# Machine-learning estimates for materials that may not exist

## AgAu6Ga [P4/mmm, tetragonal]
ML-DFT-r2SCAN results
density of states at the Fermi energy: 0.308 per eV per atom

## CsZnBi [P4/nmm, tetragonal]
ML-r²SCAN+rVV10 results
density of states at the Fermi energy: 0.104 per eV per atom